ML-r²SCAN+rVV10 predicts that PdSe2 [Fdd2] has an elastic modulus c12 of 38 GPa.

ML-r2SCAN meta-GGA predicts that Ta6Sn5 [P63/mmc] has an elastic modulus c12 of 110 GPa.